tetragonal K₈Zn₄AlVSi₂Te₁₆ (space group #111) / ML-r2SCAN+rVV10 / shear modulus: 12.7 GPa
tetragonal AgAlSe₂(101)/bixbyite Gd₂O₃(110), lattice match 2 / ML-r2SCAN+rVV10 with HSE06 band edges (remark: 4f levels left out) / valence offset (film less substrate): 1.73 eV
orthorhombic In₂TiNb₁₂O₃₃ (space group #65) / ML-r2SCANh (remark: without LO-TO splitting) / highest zone-center phonon: 962 cm⁻¹
Bi(0001) deposited on Li₃PO₄(110) / ML-r2SCAN+rVV10 with HSE06 band edges / electron barrier: 5.10 eV
a-ZrO₂/Ti₃Fe interface, with 4.5 O/nm² at the interface / ML-DFT-r2SCAN (remark: a learned potential made the glass) / unrelaxed work of separation: 4.10 J/m²
single-layer PdSe₂ in contact with Ca₂N / ML-r2SCAN+rVV10 / unrelaxed work of separation: 2.68 J/m²
Si5C2F12 (space group P-43m), (331) surface, from the bulk band edges / ML-DFT-HSE06 / ionization energy: 9.41 eV
amorphous Ga47B28Zn21Sb4 oxide / ML-r2SCAN+rVV10 (remark: a learned potential made the glass) / density: 4.51 g/cm³
cubic YZn(111)/spinel MgSc₂S₄(110) interface / ML-r2SCAN+rVV10 (remark: this method failed a lab check) / work of separation: 1.82 J/m²
ZnBe2Se2S (space group Imm2) / an ML model of an optimally tuned hybrid with spin-orbit coupling / predicted band gap: 4.11 eV
CeYN2 (space group R-3m) / ML-DFT-r2SCAN (remark: without LO-TO splitting) / highest zone-center phonon: 479 cm⁻¹
orthorhombic Sr₃Co₂O₆ (space group #68) / ML-r2SCAN+U (remark: without LO-TO splitting) / highest zone-center phonon: 639 cm⁻¹
monoclinic Hf₁₀Te₃W₃O₃₈ (space group #5) / ML-DFT-r2SCAN / predicted band gap: 3.08 eV
(0001) trigonal Tl₃InSb₂S₂Se₄ surface (space group #156) / ML-DFT-r2SCAN / surface energy: 0.15 J/m²
amorphous Zn50Sn34Cu16 oxide / ML-DFT-r2SCAN (remark: a learned potential made the glass) / static dielectric constant: 14.5
tetragonal Y₂CrIrN (space group #123) / ML-DFT-r2SCAN / plasma frequency: 3.12 eV
TlHgTiF6 (space group P312) / ML-DFT-r2SCAN / hole mass: 3.9 m_e
rhombohedral TiMo₂In₂Si₂ (space group #160) / ML-DFT-r2SCAN / shear modulus: 59 GPa
tetragonal Ag₇TlSe (space group #129) / ML-r2SCAN+rVV10 / predicted band gap: 0.00 eV
monoclinic Ga₂Co₃NiPd₉Pt₃ (space group #11) / ML-DFT-r2SCAN / predicted band gap: 0.00 eV
Mg2TiIr2Cu (space group P4/mmm) / ML-DFT-r2SCAN / phonon-limited resistivity at 300 K: 11.8 μΩ cm
monoclinic AsON (space group #14), Laᵢ center / an ML model of the study of a defect (r2SCAN, against HSE06's band edges) (remark: further charges may be stable) / defect's formation energy in mid-gap, under the growth that favours it: 5.50 eV
rhombohedral Zn₂InTaO₆ (space group #146) / ML-DFT-r2SCAN / hole mass: 2.83 m_e
orthorhombic In₂AlN₃ (space group #44) / ML-DFT-r2SCAN / mean lattice thermal conductivity with one isotope of each element at 300 K by the Boltzmann equation in r2SCAN: 65 W/(m K)